Calculated results with some random noise added

InGaZnO4 in P2/m, Hf on In's site next to Li on Zn's site, an ordered alloy | approximate DFT-HSE06 | E_bind (energy released on pairing) for Hf_In[+] + Li_Zn[+] -> (Hf_In-Li_Zn)[2+] -0.24 eV
c-boron nitride, C_N–H_i center | approximate DFT-HSE06 | E_bind (energy released on pairing) for neutral pair from neutral constituents 5.54 eV
monoclinic zirconium oxide in P21/c, La_Zr–Si_Zr center | approximate DFT-HSE06 (remark: the host may rearrange around La_Zr–Si_Zr(+1)) | donor level (+/0) below Ec 4.65 eV
ferroelectric orthorhombic hafnium dioxide, C_O–La_Hf center | approximate DFT-HSE06 | E_bind (energy released on pairing) for C_O[-] + La_Hf[-] -> (C_O-La_Hf)[2-] -0.37 eV